Output of a DFT surrogate for known or invented materials (not calculations).

Crystal & Space group & Case & Theory & Remark & Result \\
\hline
Ti2Al3 & C2/m & (001) surface & an ML model of the study of adsorption in HSE06 (starting from r²SCAN's structures) & - & N adsorption energy (HSE06) -1.15 eV \\
ScHf$_{2}$O$_{8}$As & I$\bar{4}$2m, no. 121 & Rb$_{i}$ defect & an ML model of the study of a defect (r²SCAN, against HSE06's band edges) & further charges may be stable & defect formation energy at mid-gap under the most favorable growth conditions 7.79 eV \\
rhenium osmium silicide Re$_{2}$OsSi$_{3}$ & P3, no. 143 & - & ML-r2SCAN meta-GGA & - & shear modulus μ 101 GPa \\
amorphous C82P12La6 oxide & - & - & ML-r2SCAN meta-GGA & a learned potential made the glass & low-frequency dielectric constant 5.72 \\